Q: What does ML-r2SCAN meta-GGA give for Yb and Na on each other's sites in Na2Yb2Th5 (P-3m1) (charge: 0)?
A: The energy to exchange two nearby atoms is -0.08 eV.

Task: estimate the ML-r2SCAN+rVV10 result for Ge and S on each other's sites in Pt2GeS2 (R3) (charge: 0).
Answer: energy to exchange two nearby atoms 1.53 eV

Q: What does ML-r2SCAN meta-GGA give for a pair of Cu_O and O_Cu antisite defects in Cu4Sn2O3 (#194) (charge: 0)?
A: The energy to exchange two nearby atoms is 1.61 eV.

Task: estimate the ML-r2SCAN meta-GGA result for a pair of Ba_Ni and Ni_Ba antisite defects in BaNi2P2 (#105) (charge: 0).
Answer: energy to exchange two nearby atoms 5.46 eV